About these data: all values are estimated by a machine-learned model of the named method and are neither calculated nor measured. Some random noise has been added.

If estimated r2SCAN is used for Mo(110) in contact with Sr-ended SrHfO3(101) (orthorhombic perovskite structure) across an interface containing O at 3.0 atoms per nm² (remark: not checked against measurements), the resulting work of separation (relaxed, with the impurity staying on whichever surface gives the lower energy) is 0.55 J/m2.
The estimated r2SCAN data give the segregation energy (final minus initial energy as the dopant leaves the semiconductor interior for the best interface site) for the TaNi2Ga/Si(110) heterointerface hosting S on the Si sublattice (remark: an idealized interface) as -1.3 eV.
Note on a vacancy decorated with two Be and two Zn on adjacent substitutional sites in silicon: total binding energy (fully separated minus clustered, neutral charge states throughout) with estimated HSE06 is about 6.6 eV.
The predicted segregation energy (negative when the best interface site is more stable than a site inside the semiconductor) for the C_Si substitutional defect where Cr meets Si(111) (remark: an idealized interface), using estimated r2SCAN, is -0.80 eV.
The segregation energy (dopant energy at the best interface site minus that inside the semiconductor) obtained with estimated r2SCAN for Al on the Si sublattice at an interface site in the NbGe2 (CrSi2 type)/Si(110) stack (remark: an idealized interface) is about -1.7 eV.
The impurity-modified work of separation obtained with estimated r2SCAN for an interface holding a sheet density of 2.3e14 Cl atoms per cm² between Sn(100) and litharge-type SnO(001) (remark: not checked against measurements) is about 0.3 J/m².
Checked the estimated r2SCAN+rVV10 relaxed work of separation (cost per unit area of detaching the film, with the impurity on the more favourable face) for the interface between Cr(110) and Si2N2O(110) (sinoite structure) containing O at an areal density of 12.5 nm^-2 (remark: this method failed its lab check) and got 1.4 J/m2.
Using estimated r2SCAN, we find that the segregation energy (best interface site versus semiconductor bulk, negative values favour pile-up) for substitutional Zn at the junction of NiAs2 (relaxed from COD 9012572) and Si(001) (remark: an idealized interface) is -1.98 eV.
As for one Bi atom in place of a host N atom directly beside C at an interstitial site in Si3N4 (remark: all defects neutral), the pair binding energy with estimated HSE06 comes out at -0.2 eV.
Using estimated r2SCAN, we find that the interfacial work of separation (both surfaces relaxed, impurity retained by the one that binds it more strongly) for Sn(100) deposited over 9.2 atoms/nm² of S on spinel-type ZnAl2O4(001) (remark: not checked against measurements) is 0.2 J/m².
With exchange and correlation described by estimated r2SCAN, the interface segregation energy (lowest-energy interface site minus semiconductor bulk site) for a single B interstitial at the Au3Cu (relaxed from COD 1510492)/Si(001) interface (remark: an idealized interface) is -2.0 eV.
For V3Si on Ge(001) with the As-on-Ge substitution at the interface (remark: an idealized interface), the segregation energy per atom (most stable interface position minus a position inside the semiconductor) expected from estimated r2SCAN is about -1.3 eV.
Turning to Cd on the Ce sublattice adjacent to Na substituting for Ce in CeO2 (Fm-3m), the estimated HSE06 neutral-state binding energy amounts to 0.15 eV.
With estimated HSE06, the pair stabilization energy (energy saved by combining two neutral defects into a neutral complex) for the first-neighbour pair formed by an extra Cr atom between lattice sites and one W atom in place of a host Be atom in wurtzite BeO is about 1.5 eV.
